Rb3SeO4F (Pna21) by ML-HSE06 hybrid DFT → predicted electronic band gap 5.90 eV
Sr6Fe2N2Se5 (R-3m) by ML-HSE06 hybrid DFT → predicted electronic band gap 2.08 eV
CaEr2Te4 (Pnma) by ML-HSE06 hybrid DFT (remark: 4f levels left out) → predicted electronic band gap 1.34 eV
Ga2SiN3 (P21/c) by ML-G0W0 with spin-orbit coupling → predicted electronic band gap 4.07 eV
CaMg2AlGaN4 (P-1) by ML-DD-r2SCANH with spin-orbit coupling → predicted electronic band gap 4.34 eV
CaLa2Cu2ZnSb4 (I-42d) by ML-HSE06 hybrid DFT → predicted electronic band gap 0.22 eV
Nb5AuN4 (P2221) by ML-HSE06 hybrid DFT → predicted electronic band gap 0.00 eV
K2NiVS4 (Fddd) by ML-HSE06 hybrid DFT → predicted electronic band gap 1.83 eV